Calculated results with some random noise added

compound & system & method & binding energy (positive if they attract) (Sc_Hf(0) + Sc_Hf(0) → Sc_Hf–Sc_Hf(0)) [eV] \\
\hline
monoclinic hafnium oxide & Sc–Sc complex (Sc_Hf–Sc_Hf) & approximate HSE06 & 1.17 \\